Crystal	Symmetry	Theory	Imaginary part of the interband dielectric function at 3 eV
Zr$_{5}$Pd$_{4}$In$_{4}$	I4/m	ML-r2SCAN	14.0
HfMnAs	P$\bar{6}$2m	ML-r2SCAN	13.6
Ir$_{3}$Sb	P6$_{3}$/mmc	ML-r2SCAN	23.3
Cu$_{3}$NiO$_{4}$	P$\bar{4}$3m	ML-r2SCAN	3.29
In$_{2}$SnSe$_{3}$	P3m1	ML-r2SCAN	16.4
Mg$_{3}$NiRh$_{2}$	P4/mmm	ML-r2SCAN	8.1
ordered LaSb$_{0.25}$P$_{0.75}$	P4/mmm	ML-r2SCAN+rVV10	8.8
Ta2GeC	R3m	ML-r2SCAN	15.9